Properties predicted by machine learning (not calculations):

We ran ML-r2SCAN meta-GGA on Ni₉Fe₆Ca₂Ba (space group #115) and found that its estimated band-gap energy is 0.00 eV.

We ran ML-r2SCAN meta-GGA on the Au₃RuP₃ (001) surface (space group #4) and found that its work function φ is 5.12 eV.

When the Ni₂Pa (0001) surface (space group #191) is calculated with ML-r2SCAN+rVV10, the surface energy per unit area is 2.23 J/m².

We ran ML-r2SCAN meta-GGA on the AuNa₃O (111) surface (space group #221) (from the bulk band edges) and found that its IP is 3.86 eV.